Approximate values from a learned model for known or invented materials.

[ML-r²SCAN] ZnPbBiSb [R3m, No. 160], (11-20) face: surface energy per unit area = 0.34 J/m²
[ML-r²SCAN] Cd2AlAsO6 [R3, No. 146]: high-frequency dielectric constant ε∞ = 4.06
[ML-r²SCAN] LiZnAs [P4/nmm], (100) surface: surface energy per unit area = 0.59 J/m²
[ML-r²SCAN] Sr4SnO6 [R-3c, No. 167], (0001) face: surface energy per unit area = 1.03 J/m²
[ML-r²SCAN+rVV10] amorphous Si19.2P7.7Ti2.6Zr2.6O67.9 (remark: a learned potential made the glass): density (d) = 2.56 g/cm³
[ML-HSE] Sr9Fe2Zn4O14 [C2/m, No. 12], point defect Sr_{Zn} (remark: further charges may be stable): (+/0) CTL above the VBM = 0.44 eV
[ML-r²SCAN with HSE06 band edges] MgB2C2 [Cmce, No. 64], point defect Y_{Mg}, in the growth that favours it most (remark: further charges may be stable): defect formation energy at mid-gap = 0.43 eV
[ML-r²SCAN+rVV10] amorphous Hf15.4Zr11.8Nb3.6Si2O67.3 (remark: a learned potential made the glass): Young's modulus E = 132 GPa
[ML-r²SCAN] W9Sb [P4/nmm, No. 129]: predicted energy gap = 0.00 eV
[ML-r²SCAN] BaGa [Pnma], Ga and Ba on each other's sites, charge: 0: site-exchange energy for two neighboring atoms = 3.11 eV
[ML-TASK] Y9Ga5S21 [P63]: predicted energy gap = 2.97 eV
[ML-r²SCAN] ScLaN2 [P63/mmc, No. 194]: bulk modulus = 150 GPa